| Formula | Space group | Case | Theory | Remark | Result |
|---|---|---|---|---|---|
| Hf2Ni3CuIn2 | P3m1 | - | ML-r2SCAN meta-GGA | - | bulk modulus 150 GPa |
| Al0.75Ga0.25P/In0.4375Ga0.5625P on Ge(110) | - | - | ML-HSE06+SOC | this method failed a lab check | electron barrier from the first layer into the second 0.22 eV |
| a-Te–Hf–Ta–O (14.4 at.% Te, 8.9 at.% Hf, 8.6 at.% Ta and 68.1 at.% O) | - | - | ML-r2SCAN meta-GGA | a learned potential made the glass | static dielectric constant 18.0 |
| zirconium ditelluride contact to 1L-phosphorene | - | - | ML-r2SCAN+rVV10 | - | unrelaxed work of separation 0.28 J/m² |
| ZrNi on amorphous Al2O3 | - | - | ML-r2SCAN meta-GGA | a learned potential made the glass | unrelaxed work of separation 2.97 J/m² |
| amorphous Ga0.8Si0.2O1.6 on GaN | - | - | ML-r2SCAN with hybrid band edges | a learned potential made the glass; this method failed a lab check | electron barrier 1.03 eV |
| hexagonal tungsten(IV) selenide (WSe₂) | P6₃/mmc | Br-for-Se substitution (Br_{Se}) | ML-r2SCAN+rVV10 with HSE06 band edges | further charges may be stable | transition level above valence band (0/-1) 1.52 eV |
| Au6Ge2Sb | C2/m | (201) surface | ML-r2SCAN meta-GGA | - | work function 4.71 eV |